Estimates, from a fitted model

Columns: ML-estimated band gap E_g [electron-volts]; ML-estimated bulk modulus [gigapascals]; ML-estimated dielectric constant
K0.97Cs0.03LiTe: 3.01, 20.3, 8.4
Cs0.94Rb0.06Ba2Br5: 6.18, 19.3, 8.3
Mg0.08Ga1.92O3: 5.08, 189, 11.2
CsPbI0.62Br2.38: 2.28, 14.0, 20.5
Ag4As2S7: 1.94, 34.8, 11.2
MgKN: 1.84, 55, 11.8
Ho0.95Nd0.05ScO3 (Pnma): 5.85, 179, 24.3
Nd4Ba5Te4S7: 2.20, 46.1, 15.4
Ag2ZrRb2S4: 2.72, 26.9, 9.5
TmRhO3: 1.84, 203, 14.4
SmRbSi2S6: 3.09, 26.7, 10.7
Ba0.1Sr0.9Al2Te4: 2.24, 26.7, 10.9
MnCrPO5 (Pnma): 3.17, 130, 9.4
NbNaTe2O7 (Cmcm): 3.55, 46.0, 34.9
Co2BaGe4Te6: 0.38, 48.2, 39.0
HfS1.48Te0.52: 1.02, 37.0, 27.1